Estimates for ideal, clean interfaces

## cubic NaCl (100) with a Pu2C3-type Y2C3 (110) overlayer
surrogate r²SCAN+rVV10 results
remark: this method failed a lab check: work of separation
work of separation: 0.69 J m⁻²

## tetragonal Ti5Se4 (110) with a cubic LuS (100) overlayer
surrogate r²SCAN+rVV10 results
work of separation: 0.96 J m⁻²

## tetragonal MoSi2 (110) with an orthorhombic MoP2 (111) overlayer
surrogate r²SCAN+rVV10 results
work of separation: 2.97 J m⁻²

## tetragonal Ni2B (110) with an orthorhombic ScSi (010) overlayer
surrogate r²SCAN+rVV10 results
work of separation: 3.84 J m⁻²

## tetragonal V5Si3 (101) with a cubic TiN (100) overlayer
surrogate r²SCAN+rVV10 results
work of separation: 2.26 J m⁻²

## orthorhombic PdSe2 (001) with a cubic GaAs (100) overlayer
surrogate r²SCAN+rVV10 results
work of separation: 0.57 J m⁻²

## Ru-ended RuSi (111) (caesium chloride structure) with a Fe (110) overlayer
surrogate r²SCAN+rVV10 results
remark: this method has passed no lab check, and failed one on pairs that react
work of separation: 3.84 J m⁻²

## Pnma NiGe(001) on Fm-3m Ni(111)
surrogate r²SCAN+rVV10 results
work of separation: 3.3 J m⁻²